Compound	Symmetry	Case	Theory	Workfunction [eV]
Ta3Ru	Immm, #71	(010) facet	ML-r2SCAN	4.6
ZrRhCu4	F-43m, #216	(100) facet	ML-r2SCAN	4.5
La2Au2Sb	P4/mbm	(201) surface	ML-r2SCAN	3.2
Ir2TaO6	P42/mnm	(211) surface	ML-r2SCAN	5.5
Zn3Ru2Sn7	Cmmm, #65	(151) facet	ML-r2SCAN	4.3
Fe5N	P2/m, #10	(001) facet	ML-r2SCAN	4.4
Ta2CCl2	P-3m1, #164	(0001) facet	ML-r2SCAN+rVV10	4.2
CuN	P-1, #2	(100) facet	ML-r2SCAN	4.6
YCu	Pmmm, #47	(100) facet	ML-r2SCAN	3.1
ZnPd3	I4/mmm, #139	(111) facet	ML-r2SCAN	4.7
In9Ga3Bi4Sb2	Pm, #6	(10-1) facet	ML-r2SCAN	4.2
Sc2TaV3N5	Pc, #7	(102) facet	ML-r2SCAN	3.0